Estimates for ideal, clean interfaces

estimated r2SCAN+rVV10 predicts that cubic KZnF₃ (100) on a tetragonal AgIn₅Se₈ (001) substrate has an ideal work of separation (W_sep) of 0.48 J/m2.
estimated r2SCAN+rVV10 gives tetragonal TaTe₄ (100) on a chalcopyrite AgAlTe₂ (101) substrate (remark: this method failed a lab check: work of separation) an ideal work of separation (W_sep) of 0.28 J/m2.